Q: What does ML-r2SCAN give for a neutral Zn vacancy in Be3Mo3Zn (Cmcm, #63) (Zn-rich)?
A: The defect formation energy is 2.26 eV.